{"compound": "crystalline Mo3ScC4 in contact with amorphous Al2O3, with 4.5 interfacial O atoms per nm²", "method": "ML-DFT (r2SCAN)", "remark": "a learned potential made the glass", "work of separation W_sep without relaxation [J/m²]": 2.44}